Properties predicted by machine learning for materials that may not exist:

* Ba2Sc2O5 in Pnma, (141) surface: ML-r2SCAN IP 4.1 eV
* CaCd3S4 in Pmn21, (120) surface: ML-r²SCAN+rVV10 IP 6.1 eV
* (11-20) hexagonal GaP surface in No. 186: ML-r2SCAN IP 5.5 eV
* (001) monoclinic Mn3ScO6 surface in No. 12: ML-r²SCAN+U+rVV10 IP 4.8 eV
* (110) tetragonal AgAlS2 surface in No. 122: ML-r2SCAN IP 6.3 eV
* (21-30) hexagonal GaAlO3 surface in No. 194: ML-r2SCAN IP 6.5 eV
* BaNiB2O5 in P21/c, (10-3) surface: ML-r2SCAN IP 4.8 eV
* ZnBa2O3 in P-3m1, (10-12) surface: ML-r2SCAN IP 3.4 eV
* (010) orthorhombic Zn4Ga2As3Br5 surface in No. 25: ML-r2SCAN IP 6.0 eV
* (118) tetragonal MgZnTe2 surface in No. 115: ML-r2SCAN IP 5.8 eV
* (100) tetragonal Ba2FeWO8 surface in No. 82: ML-r2SCAN IP 6.0 eV
* (10-2) monoclinic Ga4GeS7 surface in No. 7: ML-r²SCAN+D4 IP 6.0 eV
* (100) tetragonal CdYAlO4 surface in No. 107: ML-r2SCAN IP 5.5 eV
* (10-12) hexagonal TlLaSe2 surface in No. 194: ML-r²SCAN+D4 IP 4.6 eV
* Sr3Te2O9 in C2/c, (010) surface: ML-r2SCAN IP 5.5 eV
* (-113) triclinic SrAg2PuCl8 surface in No. 2: ML-r²SCAN+rVV10 IP 6.7 eV
* (-111) triclinic CaB38N38 surface in No. 2: ML-r²SCAN+rVV10 IP 4.2 eV
* (100) cubic TlTa(BO3)2 surface in No. 205: ML-r2SCAN IP 6.8 eV
* Cd7ZnSc16Br32 in C2/m, (10-1) surface: ML-r2SCAN IP 4.0 eV
* (131) monoclinic KNa3Ga4Se6 surface in No. 12: ML-r²SCAN+rVV10 IP 4.6 eV
* MnUO4 in Pbcn, (100) surface: ML-r²SCAN+rVV10 IP 4.9 eV
* Ac2Ti3O9 in P-3m1, (0001) surface: ML-r2SCAN IP 5.9 eV
* Sr2EuI6 in C2/m, (131) surface: ML-r²SCAN+rVV10 IP 3.8 eV
* (0001) trigonal K3Mg3Fe3Sn2S6O31 surface in No. 164: ML-r2SCAN IP 5.7 eV
* Ba2CaH6 in Fm-3m, (111) surface: ML-r2SCAN IP 4.3 eV
* (001) monoclinic Se2O5 surface in No. 4: ML-r²SCAN+rVV10 IP 8.4 eV
* Mg4GeSi in R-3m, (10-17) surface: ML-r2SCAN IP 3.4 eV
* (110) orthorhombic K3LuP2 surface in No. 72: ML-r²SCAN+rVV10 IP 2.1 eV
* (20-1) monoclinic Ca2Co2O2Se3 surface in No. 12: ML-r²SCAN+rVV10 IP 5.0 eV
* ScPa3N6 in P21/m, (10-3) surface: ML-r2SCAN IP 4.7 eV
* okayamalite (Ca2SiB2O7), (110) slab: ML-r2SCAN IP 6.1 eV
* Sr2CaTe3 in Pnma, (102) surface: ML-r²SCAN+rVV10 IP 4.6 eV